Learned estimates of DFT results for known or invented materials (not first-principles results):

crystal	space group	functional	66 component of the elastic stiffness tensor in Voigt notation [GPa]
Cr$_3$Mn$_2$KTe$_8$	C2/m, no. 12	ML-r2SCAN	19.7